Approximate values from a learned model for materials that may not exist.

compound & space group & system & functional & remark & result \\
\hline
ZnNi$_{6}$Ge$_{2}$ & P1, triclinic & - & ML-r²SCAN & - & estimated band gap 0.00 eV \\
Ca3Tl2P4 & C2/c & interstitial Li & an ML model of the study of a defect (r2SCAN+rVV10, against HSE06's band edges) & further charges may be stable & defect's formation energy in mid-gap, under the growth that favours it 0.98 eV \\
amorphous Se20Te80 & - & - & ML-r2SCAN with HSE06's shift & a learned potential made the glass; this method failed a lab check & estimated Tauc gap 0.54 eV \\
CuY$_{3}$O$_{3}$Ge$_{2}$ & P$\bar{4}$, tetragonal & - & ML-r²SCAN & - & estimated band gap 0.00 eV \\
Au(111) on a Sr-terminated SrHfO$_{3}$(101) substrate & - & - & ML-r2SCAN+rVV10 & this method failed a lab check & work of separation 0.85 J/m² \\
(HfO$_{2}$)$_{0.684}$(La$_{2}$O$_{3}$)$_{0.211}$(Sc$_{2}$O$_{3}$)$_{0.105}$ glass & - & - & ML-r2SCAN with HSE06's shift & a learned potential made the glass; this method failed a lab check & estimated Tauc gap 5.45 eV \\
Mg2Si3CN4 & P-4m2 & - & an ML model of a calculation of effective masses (r2SCAN on HSE06's structure, without spin-orbit coupling) & - & mean hole mass 1.11 mₑ \\
non-crystalline Co$_{64}$Zr$_{5}$B$_{31}$ (at.%) & - & - & ML-r²SCAN & a learned potential made the glass; the modulus is about 15% above a fully relaxed glass's & Young's modulus 203 GPa \\
ZnNaP & P4/nmm, tetragonal & $\mathrm{Li_{Zn}}$ & ML-HSE & further charges may be stable & transition level above valence band (0/-1) 0.02 eV \\
β-Al$_{1.25}$In$_{0.5}$Ga$_{0.25}$O$_{3}$/β-AlIn$_{0.25}$Ga$_{0.75}$O$_{3}$, strained to β-Ga$_{2}$O$_{3}$ (010) & - & - & an ML model of a dielectric-dependent hybrid + SOC & this method failed a lab check & electron barrier from the first layer into the second 0.23 eV \\
C7H7ClN2 & P213 & - & ML-r2SCAN+rVV10 & - & estimated band gap 3.97 eV \\
Sr$_{3}$VB$_{3}$O$_{9}$ & R$\bar{3}$, rhombohedral & T/K = 300 & ML-r2SCAN+U & - & isotopically pure lattice thermal conductivity 2.32 W/(m K) \\
Pb$_{36}$ZrCs$_{3}$ & I4/mmm, tetragonal & Pb–Cs exchange defect, charge: 0 & ML-r²SCAN & - & energy to exchange two nearby atoms 0.73 eV \\
strontium in rhodium at 900 K & - & - & ML-r²SCAN & - & free energy of segregation to grain boundaries -1.80 eV \\
Ge$_{21}$Si$_{13}$Te$_{54}$Se$_{12}$ glass (at.%) & - & - & an ML model of a learned potential & - & density 4.68 g/cm³ \\
W(110) (Im$\bar{3}$m) on top of Bi$_{2}$Sn$_{2}$O$_{7}$(110) (Fd$\bar{3}$m) & - & - & ML-r2SCAN+rVV10 with HSE06 band edges & this method failed a lab check & electron barrier 0.71 eV \\
YNiBi(110) (F$\bar{4}$3m)/ZnSiAs$_{2}$(101) (I$\bar{4}$2d) junction, coincidence cell 2 & - & - & ML-r2SCAN+rVV10 & this method failed a lab check & work of separation 1.37 J/m² \\
In0.375Al0.625As0.1875P0.8125/In0.375Al0.1875Ga0.4375As0.5P0.5 on GaAs(001) & - & - & ML-HSE06 + SOC & this method failed a lab check & electron barrier from the first layer into the second 0.04 eV \\
C$_{15}$H$_{8}$F$_{5}$NO$_{3}$ & P2$_{1}$, monoclinic & - & ML-HSE & - & estimated band gap 3.86 eV \\
Ga2(B3O7)(OH) & P-1 & - & ML-r²SCAN & - & shear modulus 38.2 GPa \\
LaCd3As3 & Ama2 & (100) surface & ML-r2SCAN+rVV10 & - & ionization potential 4.67 eV \\
AlLa$_{3}$C & Pm$\bar{3}$m, cubic & (1 0 0)-oriented surface & an ML model of the study of adsorption in HSE06+D4 (starting from r2SCAN+rVV10's structures) & - & adsorption energy of O by HSE06+D4 -2.84 eV \\
PbSr$_{3}$S$_{4}$ & R$\bar{3}$m, rhombohedral & $\mathrm{Bi_{Pb}}$ & ML-r2SCAN+rVV10 with HSE06 band edges & further charges may be stable & transition level above valence band (0/-1) 2.35 eV \\
ordered In$_{0.5}$Al$_{0.5}$P & P$\bar{4}$m2, tetragonal & $\mathrm{Cu_{Al}}$ & an ML model of the study of a defect (r2SCAN, against HSE06's band edges) & further charges may be stable & defect's formation energy in mid-gap, under the growth that favours it 1.12 eV \\